| crystal | space group | theory | remark | result |
|---|---|---|---|---|
| In0.6875Ga0.3125Sb/In0.5Al0.5Sb on CdTe(110) | - | ML-HSE06 + spin-orbit coupling | this method failed a lab check | valence-band edge of In0.6875Ga0.3125Sb above that of In0.5Al0.5Sb 0.18 eV |
| rhombohedral ScAgO2 | R-3m, #166 | ML-r2SCAN meta-GGA | - | isotope-pure κph at T = 300 K, averaged over directions (BTE, r2SCAN) 22.8 W m-1 K-1 |
| amorphous HfO2 with a crystalline MoVN2 overlayer, with 7 O/nm² at the interface | - | ML-r2SCAN meta-GGA | a learned potential made the glass | work of separation W_sep without relaxation 3.58 J m⁻² |
| CuZn(110) on rutile-type MgF2(101) | - | ML-r2SCAN+rVV10 with HSE06 band edges | - | electron Schottky barrier 3.25 eV |